Approximate values from a learned model for known or invented materials.

| compound | symmetry | method | minimum plasma frequency [eV] |
|---|---|---|---|
| Ga3Ni2Ca2Si | Cm | ML-r²SCAN | 3.51 |
| AuRh4NiZnAl | C2/m | ML-r²SCAN | 3.75 |
| Ga3Pt4ScCa2 | P-4m2 | ML-r²SCAN | 2.56 |
| Au2Cu3Si4 | C222_1 | ML-r²SCAN | 2.98 |
| Ca3Co3In | Cmcm | ML-r²SCAN | 1.72 |
| ZnCa4 | P2_1/c | ML-r²SCAN | 2.43 |
| SnPd3Sr | Imma | ML-r²SCAN | 3.41 |
| BiPtSrSb | Cmcm | ML-r²SCAN+rVV10 | 2.57 |
| ZnNi4Sc2Ge3 | P-4m2 | ML-r²SCAN | 3.63 |
| Y14Ga2Ge15Pt21 | R-3 | ML-r²SCAN | 1.65 |
| Hf3MnTa2 | R-3m | ML-r²SCAN | 2.57 |
| ZnAlSr2 | P3m1 | ML-r²SCAN | 2.46 |
| Cu2Ca2P3 | C2/m | ML-r²SCAN | 1.03 |
| BiTiCa | P6_3/mmc | ML-r²SCAN | 1.03 |
| Zn7Al8TiSc7Zr2 | P6_3/mmc | ML-r²SCAN | 1.90 |
| Sn3NiSr3 | Pmma | ML-r²SCAN | 1.18 |
| AuNi3Ga2Zn2 | Cmmm | ML-r²SCAN | 5.25 |
| Cu2BaAl2 | Cmmm | ML-r²SCAN | 3.87 |
| Au6AgZr | C2/m | ML-r²SCAN | 3.98 |
| Si2TcTe14Ir7 | R3m | ML-r²SCAN+rVV10 | 1.11 |
| PtCuCaSr | Pnma | ML-r²SCAN+rVV10 | 2.79 |
| Ni2In15Zr4Mg | P4/mmm | ML-r²SCAN | 2.72 |
| W4ReAlSi4 | P4/nmm | ML-r²SCAN | 1.93 |
| Pt6WMg | P4/mmm | ML-r²SCAN | 2.19 |
| ScZr5 | Cm | ML-r²SCAN | 2.67 |
| FeTi6S2 | P-62m | ML-r²SCAN+rVV10 | 1.82 |
| Pd9Rh2Ni | P4/mmm | ML-r²SCAN | 4.93 |
| Ta2Fe3Ir3 | Pmmm | ML-r²SCAN | 3.55 |
| Al4Sn2Ba | Cmmm | ML-r²SCAN | 3.98 |
| PtCu4Ga3Mg4Ca4 | Pc | ML-r²SCAN | 2.64 |
| Cu11V2Hf10Sb4As3 | I4/mcm | ML-r²SCAN | 1.25 |
| Sr8P8Pd3Pt | P4_1 | ML-r²SCAN | 0.61 |